Machine-learning estimates for real and hypothetical materials.

With ML-r²SCAN+rVV10 with HSE06 band edges, we obtain for GdVO4(110) on TcP3(100) (remark: 4f levels left out) a hole barrier from GdVO4 into TcP3 of -3.4 eV.
Calculations on Mg2ZnRh5Si2 (space group P4/mbm) with ML-DFT (r2SCAN) yield a predicted VBM–CBM gap of 0.0 eV.
Calculations on the In0.3125Ga0.6875As0.3125Sb0.6875/AlAs0.0625Sb0.9375 interface, coherently strained to (001)-oriented InP with ML-HSE06 + SOC (remark: this method failed a lab check) yield an electron barrier from In0.3125Ga0.6875As0.3125Sb0.6875 into AlAs0.0625Sb0.9375 of 0.4 eV.
Calculations on SnZrHfO6 (space group Cc) with ML-r²SCAN0 yield an E_f of -3.1 eV per atom.
With ML-DFT (r2SCAN), we obtain for the CaSi2/3C-SiC(001) interface a γ_int of 1.6 J m-2.
Calculations on VRb2S3 (space group C2/c) with ML-hybrid DFT (HSE06) yield a predicted VBM–CBM gap of 1.9 eV.
With ML-r²SCAN+rVV10 with HSE06 band edges, we obtain for arsenene monolayer contacted by Pb(111) (remark: this method failed a lab check) a ΦBn of 0.6 eV.
With ML-hybrid DFT (HSE06), we obtain for TiNbS4 (space group C2) a predicted VBM–CBM gap of 0.0 eV.
Calculations on Ga5Sc3O12 (space group P2/m) with ML-DFT (r2SCAN) (remark: without LO-TO splitting) yield a maximum zone-center phonon frequency (no LO-TO splitting) of 790 cm-1.
With ML-DFT (r2SCAN), we obtain for the Au(Mn) alloy at 850 K a free energy change per solute atom on segregation from the bulk to grain boundaries of -0.1 eV.
With ML-DFT (r2SCAN), we obtain for Tc2InV8(20-1) surface (space group C2/m) a surface formation energy of 2.6 J m-2.
Calculations on V_S (q = 0) in NaRbS2 (space group P-62m) (S-rich growth conditions) with ML-r²SCAN+rVV10 yield an E_f of 0.9 eV.